Machine-learning estimates, not calculations

Task: estimate the surrogate HSE06 result for the nearest-neighbour configuration of substitutional Sr on the B site and the C-on-B substitution in cubic BN.
Answer: binding energy for all-neutral constituents 5.07 eV

Task: estimate the ML-estimated HSE06 result for the nearest-neighbour configuration of a single H interstitial and a single Si atom replacing In in InGaZnO4 (space group P2/m) (an ordered alloy).
Answer: complex binding energy with E_F at the valence band's top 0.15 eV

Task: estimate the ML-predicted HSE06 result for a F_i interstitial beside substitutional Li on the Hf sublattice in Hf0.5Zr0.5O2 in hafnia's polar orthorhombic form, with Hf and Zr in alternate (001) planes.
Answer: Fermi-level-dependent binding energy at the host's own trapped hole's level 1.15 eV

Task: estimate the surrogate HSE06 result for a complex of a C atom occupying an O site and Lu replacing a Zr atom in ZrSiO4 (space group I41/amd).
Answer: binding energy (attraction positive) for C_O(+1) + Lu_Zr(-1) → C_O–Lu_Zr(0) 0.59 eV

Q: What does ML-predicted HSE06 give for Mg substituting for Ge as a nearest neighbour of a vacant Ge site in SiGe, ordered as zinc blende (the real alloy is random)?
A: The binding energy (positive if they attract) (between neutral defects) is 1.47 eV.

Task: estimate the ML-HSE06 result for one Zn atom in place of a host C atom paired with Ge occupying one Si site at nearest-neighbour distance in 4H-SiC.
Answer: pair binding energy for a Fermi level at mid-gap 0.12 eV

Task: estimate the ML-estimated HSE06 result for a nearest-neighbor pair of a Cr interstitial and an In_Ga substitution in wurtzite GaN.
Answer: E_B (neutral) 0.13 eV

Q: What does ML-predicted HSE06 give for interstitial F adjacent to the Sr-on-Si substitution in alpha-quartz SiO2 (space group P3221)?
A: The binding energy (positive if they attract) (Sr_Si(+1) + F_i(+1) → Sr_Si–F_i(+2)) is 2.11 eV.

Task: estimate the ML-HSE06 result for substitutional Ga on the As site next to C occupying one Ga site in zinc-blende GaAs.
Answer: binding energy (attraction positive) for C_Ga(+1) + Ga_As(-1) → C_Ga–Ga_As(0) 1.42 eV

Q: What does estimated HSE06 give for B on Zr's site next to N on O's site in monoclinic ZrO2?
A: The binding energy when E_F lies at the host's own trapped hole's level is 3.36 eV.

Q: What does ML-predicted HSE06 give for O substituting for Si and the Ni_i defect on neighbouring sites in silicon?
A: The pair binding energy at total charge +2 is 0.46 eV.

Q: What does estimated HSE06 give for a complex of a S_Sb substitution and a missing Ga atom in zinc-blende GaSb (space group F-43m)?
A: The binding energy (Fermi level at mid-gap) is 1.18 eV.

Task: estimate the ML-estimated HSE06 result for a Zn_Mo substitution beside a Hf_Mo substitution in bulk 2H-MoS2.
Answer: binding energy at E_F = the conduction band's bottom -1.38 eV

Q: What does ML-estimated HSE06 give for Mo on La's site next to Ti on La's site in A-type La2O3?
A: The binding energy (positive if they attract) (Mo_La(0) + Ti_La(0) → Mo_La–Ti_La(0)) is 0.39 eV.

Q: What does surrogate HSE06 give for W substituting for Y and W on the Y sublattice on neighbouring sites in bixbyite Y2O3?
A: The fixed-charge binding energy (q = 0) is 1.16 eV.

Q: What does ML-predicted HSE06 give for the Cd_Ga-N_P pair in zinc-blende GaP?
A: The pair binding energy for a Fermi level at the conduction band's bottom is 0.41 eV.

Q: What does ML-estimated HSE06 give for the Br_O-Cl_O complex in β-Ga2O3?
A: The pair binding energy (Br_O(+1) + Cl_O(+1) → Br_O–Cl_O(+2)) is -0.29 eV.

Task: estimate the ML-HSE06 result for the first-neighbour pair formed by S at a site normally held by As and the N-on-As substitution in zinc-blende AlAs.
Answer: reaction energy gain for N_As(0) + S_As(+1) → N_As–S_As(+1) 0.02 eV

Task: estimate the ML-HSE06 result for strontium on the hafnium site beside a Si_O substitution in monoclinic HfO2.
Answer: binding energy associated with Si_O(-1) + Sr_Hf(-2) → Si_O–Sr_Hf(-3) 0 eV

Q: What does surrogate HSE06 give for the La_Si-H_i pair in sinoite (Si2N2O)?
A: The fixed-charge binding energy (q = -2) is -0.33 eV.

Task: estimate the estimated HSE06 result for a complex of O on the Te site and Sb in place of one Cd atom in zinc-blende CdTe.
Answer: energy gain upon O_Te(0) + Sb_Cd(+1) + 2 e⁻ → O_Te–Sb_Cd(-1) 0.31 eV

Q: What does ML-estimated HSE06 give for a complex of Be in place of one Al atom and Ti at an Al site in sapphire (Al2O3)?
A: The complex binding energy for total charge -1 is 0.21 eV.

Task: estimate the surrogate HSE06 result for the 1NN complex of Te at a site normally held by N with substitutional Te on the N site in wurtzite AlN (space group P63mc).
Answer: binding energy (positive if they attract) (between neutral defects) 0.83 eV

Q: What does ML-HSE06 give for interstitial Cl beside a V_Ge vacancy in α-Ge?
A: The energy released by the reaction v_Ge(-1) + Cl_i(+1) → v_Ge–Cl_i(0) is 2.07 eV.